These calculated values have been blurred a little, so none is exact

At the approximate HSE06 level, F on C's site next to P on C's site in 4H-SiC (P63mc) shows a binding energy (neutral defects, positive = bound) of 2.19 eV.

According to approximate r2SCAN, Si migration by the vacancy mechanism in Ge (Fd-3m) (diamond-cubic, on Ge's site, paired with a vacancy of Ge, charge -2, unpaired electrons: 2) (remark: The lowest form has the vacancy as far from the guest as the definition allows, so they may repel, and be kept together only by the definition; At the lowest form or the saddle a carrier is only weakly bound, and spreads over much of the supercell; If the spin changes on the way, to 0 unpaired electrons, the barrier in r2SCAN could be as low as 0.39 eV; If the spin changes on the way, to 0 unpaired electrons, the barrier in HSE06 could be as low as 0.41 eV) has a migration barrier in all three dimensions of 0.4 eV.

According to approximate HSE06, migration of the Ar interstitial in BN (F$\bar{4}$3m) (zinc-blende, q = 0) has a migration barrier in all three dimensions of 1.23 eV.

At the approximate HSE06 level, a Sn$_{In}$-V$_{Ga}$ pair in InGaZnO$_4$ (P2/m) (alloy with ordered site occupancy) (remark: the host may rearrange around v_Ga(0); v_Ga can rearrange into a lower defect) shows a binding energy (neutral defects, positive = bound) of 1.5 eV.

According to approximate HSE06, an In$_{Hf}$-Ti$_{Hf}$ pair in baddeleyite-type HfO$_2$ has a binding energy ((In$_{Hf}$-Ti$_{Hf}$)$^{3-}$ from In$_{Hf}^{-}$ + Ti$_{Hf}^{2-}$, positive = bound) of -0.43 eV.

At the approximate HSE06 level, N on O's site next to W on Hf's site in HfZrO4 (Pc) (an ordered alloy) (remark: the host may rearrange around N_O–W_Hf(+7); N_O–W_Hf(+7) may not be converged; N_O–W_Hf(+5) may not be converged; a level of N_O–W_Hf may be missing) shows a (5+/7+) charge transition level above the VBM of 0.91 eV.

According to approximate HSE06, a Te$_{P}$-H$_{i}$ pair in zinc blende GaP (remark: Te_P–H_i(+2) is lower with its parts further apart) has a (0/2+) charge transition level below the CBM of 1.49 eV.

At the approximate r2SCAN level, migration of the Ru interstitial in YOF (R$\bar{3}$m) (rhombohedral, q = +1, unpaired electrons: 1) (remark: The lowest form's or the saddle's largest moves, in the smaller cell and then in HSE06, add up to over 0.8 Å, so HSE06's value is less sure) shows a migration barrier within the (0 0 1) plane of 3.47 eV.